Machine-learning estimates, not calculations

## alpha-Al2O3 (R-3c), 1NN complex of W at a site normally held by Al with N on the O sublattice
surrogate HSE06 results
binding energy for N_O(0) + W_Al(+3) → N_O–W_Al(+3): 0.36 eV

## rutile TiO2, K_i-O_i pair
ML-estimated HSE06 results
binding energy for all-neutral constituents: 1.31 eV